1. P-6m2 niobium nitride (10-11)/Fm-3m titanium carbide (100) interface: ML-r2SCAN+rVV10 (remark: this method failed a lab check) work of separation 3.8 J/m²